LaAl0.25In0.75O3/LaSc0.5Y0.5O3 on BaSn0.5Ti0.5O3(001) | an ML model of a dielectric-dependent hybrid with spin–orbit coupling (remark: this method failed a lab check) | electron barrier from the first layer into the second: 1.08 eV